Surrogate-model predictions

orthorhombic KAs (010)/orthorhombic ZnCl2 (010) by surrogate r²SCAN+rVV10 -> separation work 0.8 J/m²
cubic Laves phase LuIr2 (110)/hexagonal Tm (10-10) by surrogate r²SCAN+rVV10 -> separation work 4.3 J/m²
orthorhombic PdSi (101)/trigonal La2O2Se (0001) by surrogate r²SCAN+rVV10 (remark: this method failed a lab check: work of separation) -> separation work 1.1 J/m²
interface between Ce (111) and C40-structured TaSi2 (0001) by surrogate r²SCAN+rVV10 (remark: this method has passed no lab check, and failed one on pairs that react) -> ideal work of separation (W_sep) 3.3 J/m²
monoclinic Co2Al9 (101)/rock-salt NbN (100) by surrogate r²SCAN+rVV10 -> separation work 2.2 J/m²
P63/mmc AlTi4N3(0001) on Pm-3m FeNi3(111) by surrogate r²SCAN+rVV10 -> separation work 5.6 J/m²
C15 PrPt2 (110)/tetragonal MgF2 (100) by surrogate r²SCAN+rVV10 (remark: this method failed a lab check: work of separation) -> separation work 1 J/m²
monoclinic MoO2 (100)/cubic CoAl (110) by surrogate r²SCAN+rVV10 -> separation work 2.2 J/m²